Estimated by a model fitted to DFT

ML-DFT-HSE06 run on monoclinic HfO2 (P21/c), K on Hf's site next to Na on Hf's site finished: E_bind (neutral pair from neutral constituents, energy cost of separating the pair) = 2.25 eV
ML-DFT-HSE06 run on wurtzite gallium mononitride (P63mc), (Be_i + H_i) complex finished: E_bind (neutral pair from neutral constituents, energy cost of separating the pair) = 2.79 eV